Compound	Space group	Case	Theory	Remark	Result
InBZrO5	Pnma	(011) surface	ML-DFT-r2SCAN	-	ionization potential 6.91 eV
Ca3MoO6	R-3, no. 148	N atom occupying an O lattice site	ML-DFT-HSE06	further charges may be stable	transition level above valence band (+1/0) 1.79 eV
Y2Si2O7	P21/c	Zr on Y's site	ML-DFT-HSE06	further charges may be stable	transition level above valence band (0/-1) 6.52 eV
CaNiGe2O6	C2/c	(22-1) surface	ML-DFT-r2SCAN	-	surface energy 1.05 J/m²
Sr3InGa2Ag2Au3	Imm2, no. 44	-	ML-DFT-r2SCAN	-	plasma frequency 4.12 eV
aleksite (PbBi2Te2S2)	-	at T = 300 K	ML-r²SCAN+rVV10	-	isotopically pure lattice thermal conductivity 1.48 W/(m K)
PdTe(10-10)/BaMgF4(010)	-	-	ML-r²SCAN+rVV10	this method failed a lab check	work of separation 0.25 J/m²
VPd6Cu2	C2/m	-	ML-DFT-r2SCAN	-	estimated band gap 0.00 eV
YMgCo2	Amm2	Co migration by the vacancy mechanism, path: the easiest	ML-r²SCAN on a learned potential's paths	-	migration barrier 1.01 eV
Ba3LaIr2Mo9	C2/c	-	ML-DFT-r2SCAN	-	estimated band gap 0.00 eV
PdSeO4	C2/c, no. 15	F atom occupying an O lattice site	ML-r²SCAN with HSE06 band edges	further charges may be stable	transition level above valence band (0/-1) 1.50 eV
C7H15B10N	P-1	-	ML-r²SCAN+rVV10	-	hole mass 12.2 m_e